Estimated by a model fitted to DFT

The P_O substitutional defect adjacent to the P-on-O substitution in α-quartz SiO2 was studied in surrogate HSE06 (remark: shallow levels aren't counted), where its location of ε(+2/+1) above the valence band edge equals 1.96 eV.
Within estimated HSE06, titanium substituting for zinc beside an oxygen atom occupying a zinc site in wurtzite ZnO (remark: shallow levels aren't counted) is found to have a transition level above valence band (+2/+1) of 1.32 eV.
The nearest-neighbour pair of an interstitial Be atom and a single As atom replacing Sc in cubic Sc2O3 was studied in ML-predicted HSE06 (remark: shallow levels aren't counted), where its thermodynamic 0/-2 level above the valence band equals 4.81 eV.
Within ML-HSE06, a nearest-neighbor pair of a beryllium atom at an interstitial site and sulfur on the carbon site in diamond (remark: shallow levels aren't counted) is found to have a ε(+2/+1) referenced to the valence band edge of 2.24 eV.
A single Nb atom replacing Ti directly beside a single La atom replacing Ti in anatase TiO2 [I41/amd] was studied in estimated HSE06 (remark: shallow levels aren't counted), where its position of the +2/+1 level above the VBM equals 0.83 eV.
A complex of a chlorine atom occupying an oxygen site and substitutional tin on the cerium sublattice in ceria (CeO2) [Fm-3m] was studied in ML-estimated HSE06 (remark: shallow levels aren't counted), where its +3/+1 ionization level above the VBM equals 0.61 eV.
The nearest-neighbour configuration of interstitial F and Zn at a site normally held by Si in Si2N2O [Cmc21] was studied in ML-predicted HSE06 (remark: shallow levels aren't counted), where its -1/-2 thermodynamic level (from VBM) equals 2.48 eV.
Within ML-estimated HSE06, a Cl atom occupying a C site next to an extra, interstitial N atom in 4H-SiC [P63mc] (remark: shallow levels aren't counted) is found to have a location of ε(0/-1) above the valence band edge of 2.93 eV.
Within ML-HSE06, a complex of Sr substituting for Zr and Al occupying one Zr site at nearest-neighbour separation in HfZrO4 [Pc] (an ordered alloy) (remark: shallow levels aren't counted) is found to have a transition level above valence band (-1/-3) of 1.85 eV.
Mn on Ge's site next to interstitial Cr in tetragonal GeO2 was studied in ML-estimated HSE06 (remark: shallow levels aren't counted), where its ε(+2/+1) referenced to the valence band edge equals 1.65 eV.
B at a Ga site paired with a N_i interstitial in zinc-blende GaAs [F-43m] was studied in estimated HSE06 (remark: shallow levels aren't counted), where its transition level above valence band (0/-1) equals 0.64 eV.
Within surrogate HSE06, a nearest-neighbor pair of substitutional Cd on the Sn sublattice and substitutional Al on the Sn sublattice in cassiterite (SnO2) (remark: shallow levels aren't counted) is found to have a position of the +1/0 level above the VBM of 0.36 eV.
The As_Si substitutional defect next to substitutional Sr on the Si site in silicon was studied in surrogate HSE06 (remark: shallow levels aren't counted), where its thermodynamic charge transition level (0/-1) from the valence band equals 0.71 eV.
Within ML-HSE06, a potassium atom at an interstitial site beside substitutional lithium on the gallium sublattice in β-Ga2O3 (remark: shallow levels aren't counted) is found to have a ε(+2/+1) − E_V of 0.61 eV.
Within estimated HSE06, a nearest-neighbor pair of an extra, interstitial beryllium atom and tellurium substituting for fluorine in fluorite CaF2 (remark: shallow levels aren't counted) is found to have a transition level for +1/-1 relative to the VBM of 7.43 eV.
Within ML-HSE06, N on Si's site next to interstitial O in zinc-blende SiGe [F-43m] (an ordered alloy) (remark: shallow levels aren't counted) is found to have a ε(+1/0) above the valence band maximum of 0.35 eV.
Within estimated HSE06, the nearest-neighbour configuration of Mo substituting for Al and one Ni atom in an interstitial position in α-Al2O3 (remark: shallow levels aren't counted) is found to have a ε(+4/+3) − E_V of 1.76 eV.
Within estimated HSE06, a complex of Cd on the B site and an extra, interstitial C atom in h-BN [P63/mmc] (remark: shallow levels aren't counted) is found to have a (0/-1) level measured from the valence band maximum of 3.18 eV.
B on Zr's site next to C on O's site in monoclinic ZrO2 [P21/c] was studied in ML-estimated HSE06 (remark: shallow levels aren't counted), where its transition level above valence band (+5/+3) equals 2.25 eV.
Vanadium in an interstitial position complexed with a chlorine dopant on a nitrogen site in gallium nitride was studied in surrogate HSE06 (remark: shallow levels aren't counted), where its trap level E<sub>t</sub> − E<sub>v</sub> (4+/3+) equals 1.32 eV.
Within estimated HSE06, Al on Hf's site next to Nb on Hf's site in HfO2 [Pca21] (remark: shallow levels aren't counted) is found to have a 0/-1 level relative to the VBM of 4.12 eV.
Aluminum in place of one zinc atom paired with yttrium replacing a zinc atom in cubic ZnTe was studied in estimated HSE06 (remark: shallow levels aren't counted), where its transition level above valence band (+2/0) equals 1.82 eV.
Within estimated HSE06, Cl on O's site next to a vacancy of Ti in tetragonal SrTiO3 (remark: shallow levels aren't counted) is found to have a E(0/-1) − E_VBM of 1.35 eV.
A nearest-neighbor pair of substitutional Re on the Mo sublattice and a Be_Mo substitution in bulk 2H-MoS2 was studied in ML-estimated HSE06 (remark: shallow levels aren't counted), where its thermodynamic 0/-1 level above the valence band equals 0.18 eV.
The Na interstitial directly beside one F atom in an interstitial position in rhombohedral LaAlO3 [R-3c] was studied in ML-predicted HSE06 (remark: shallow levels aren't counted), where its energy of the +1/0 transition above the valence band top equals 0.84 eV.
Within estimated HSE06, a nearest-neighbor pair of Hf replacing a B atom and a Cd_B substitution in cubic BAs [F-43m] (remark: shallow levels aren't counted) is found to have a position of the +1/0 level above the VBM of 0.21 eV.
Mg on Cd's site next to Ti on Cd's site in zinc-blende CdTe was studied in surrogate HSE06 (remark: shallow levels aren't counted), where its ε(+2/+1) referenced to the valence band edge equals 0.81 eV.
Within ML-predicted HSE06, the 1NN complex of substitutional Ta on the Ga site with W at a site normally held by Zn in InGaZnO4 [P2/m] (an ordered alloy) (remark: shallow levels aren't counted) is found to have a thermodynamic charge transition level (+5/+4) from the valence band of 1.58 eV.
Within estimated HSE06, the La-on-In substitution as a nearest neighbour of the V_In defect in zinc-blende InP (remark: shallow levels aren't counted) is found to have a -2/-3 charge-state transition energy above the VBM of 1.03 eV.
Within ML-estimated HSE06, the In_Ga-Zr_Ga pair in zinc-blende GaP (remark: shallow levels aren't counted) is found to have a transition level for 0/-1 relative to the VBM of 2.17 eV.
Fe on Al's site next to Fe on Al's site in 2H-AlN was studied in ML-estimated HSE06 (remark: shallow levels aren't counted), where its transition level above valence band (-1/-2) equals 3.99 eV.